Estimates only: a machine-learned model predicted what each named method would give, and no value below is a calculation or measurement. Some random noise has been added.

What does estimated r²SCAN give for the interface segregation energy of the W_i defect where NbCr2 meets Si (111) (remark: an idealized interface)? -2.5 eV.
What does estimated r²SCAN give for the segregation energy of the zinc-on-Si substitution where C49-TiSi2 (C49) meets SiGe (001) (remark: an idealized interface)? -0.7 eV.
The estimated r²SCAN segregation energy (negative when the best interface site is more stable than a site inside the semiconductor) for Au2Ga on Si (110) with one magnesium atom in place of a host Si atom at the interface (remark: an idealized interface) is -2.1 eV.
Using estimated r²SCAN, we find that the segregation energy (best interface site versus semiconductor bulk, negative values favour pile-up) for a single boron interstitial at the interface of Si (001) with an overlayer of Mo3Ge (A15) (remark: an idealized interface) is about -3.9 eV.
The predicted segregation energy (dopant energy at the best interface site minus that inside the semiconductor) for V3Ge on Si (001) with antimony at a site normally held by Si at the interface (remark: an idealized interface), using estimated r²SCAN, is -1.0 eV.
The bulk-to-interface segregation energy obtained with estimated r²SCAN for chlorine at an interstitial site at the buried interface of La5Si3 (relaxed from COD 1531377)-covered Si (001) (remark: an idealized interface) is -4.9 eV.
